Within ML-r2SCAN+rVV10, a film of fcc Pt(111) on cubic ScF3(100) (remark: this method failed a lab check) is found to have a work of separation of 0.4 J/m². a film of cubic ScSe(100) on cubic CaO(100) was studied in ML-r2SCAN+rVV10 (remark: this method failed a lab check), where its work of separation equals 0.6 J/m². Within ML-r2SCAN+rVV10, Pm-3m NbRh3(100) on P63/mmc Tb(0001) (remark: this method failed a lab check) is found to have a work of separation of 4.4 J/m². Within ML-r2SCAN+rVV10, I4/mcm TlInSe2(100) on R-3c LaAlO3(01-12) (remark: this method failed a lab check) is found to have a work of separation of 0.9 J/m². a film of orthorhombic KNbO3(010) on rhombohedral AlF3(11-20) was studied in ML-r2SCAN+rVV10 (remark: this method failed a lab check), where its work of separation equals 1.8 J/m². Within ML-r2SCAN+rVV10, Pm-3n V3Si(100) on P4/mmm CoPt(001) (remark: this method failed a lab check) is found to have a work of separation of 5.1 J/m². Within ML-r2SCAN+rVV10, Fm-3m Cu(111) on Fm-3m CaF2(110) (remark: this method failed a lab check) is found to have a work of separation of 0.5 J/m². Within ML-r2SCAN+rVV10, a film of rhombohedral SrNiF6(10-10) on tetragonal NiSi3P4(100) (remark: this method failed a lab check) is found to have a work of separation of 2.0 J/m². P-3m1 BaMg2Bi2(0001) on F-43m ZnSe(110) was studied in ML-r2SCAN+rVV10 (remark: this method failed a lab check), where its work of separation equals 0.5 J/m². a film of hexagonal Pd2Si(10-10) on rhombohedral GeSb2Te4(0001) was studied in ML-r2SCAN+rVV10 (remark: this method failed a lab check), where its work of separation equals 1.0 J/m². R-3c Ti2O3(0001) on P4/nmm ZrS(001) was studied in ML-r2SCAN+rVV10 (remark: this method failed a lab check), where its work of separation equals 1.4 J/m². a film of α-MoGe2(001) on cubic Ba2MgWO6(110) was studied in ML-r2SCAN+rVV10 (remark: this method failed a lab check), where its work of separation equals 1.3 J/m². Within ML-r2SCAN+rVV10, a film of ferroelectric orthorhombic HfO2(100) on hexagonal CdSe(0001)A (remark: this method failed a lab check) is found to have a work of separation of 0.7 J/m². a film of 1:2 ordered perovskite Ba3MgNb2O9(0001) on monoclinic HfZrO4(10-2) [ferroelectric hafnia (210)] was studied in ML-r2SCAN+rVV10 (remark: this method failed a lab check), where its work of separation equals 1.9 J/m². Within ML-r2SCAN+rVV10, a film of cubic ZnS(110) on pyrite-type RuTe2(111) (remark: this method failed a lab check) is found to have a work of separation of 0.6 J/m². Within ML-r2SCAN+rVV10, a film of cubic HfRu(110) on tetragonal HgCdTe2(001) [zincblende (100)] (remark: this method failed a lab check) is found to have a work of separation of 1.9 J/m². Fm-3m Co(110) on Pnma BaCl2(001) was studied in ML-r2SCAN+rVV10 (remark: this method failed a lab check), where its work of separation equals 0.8 J/m². a film of tetragonal Cu2HgSiTe4(001) on X1-La2SiO5(010) was studied in ML-r2SCAN+rVV10 (remark: this method failed a lab check), where its work of separation equals 0.6 J/m². a film of cubic LaRh2(100) on hexagonal WN(10-10) was studied in ML-r2SCAN+rVV10 (remark: this method failed a lab check), where its work of separation equals 2.7 J/m². a film of cubic BaSe(100) on half-Heusler VFeSb(110) was studied in ML-r2SCAN+rVV10 (remark: this method failed a lab check), where its work of separation equals 0.9 J/m². Within ML-r2SCAN+rVV10, a film of matlockite-type PbBrF(001) on fcc Cu(100), coincidence cell 3 (remark: this method failed a lab check) is found to have a work of separation of 0.8 J/m². Within ML-r2SCAN+rVV10, a film of fcc Ni(100) on monoclinic MoO2(010) (remark: this method failed a lab check) is found to have a work of separation of 2.6 J/m². a film of monoclinic Ga2O3(100) on orthorhombic CaCl2(110) was studied in ML-r2SCAN+rVV10 (remark: this method failed a lab check), where its work of separation equals 0.4 J/m². a film of tetragonal NiSi3P4(100) on hexagonal NbSi2(0001) was studied in ML-r2SCAN+rVV10 (remark: this method failed a lab check), where its work of separation equals 2.4 J/m².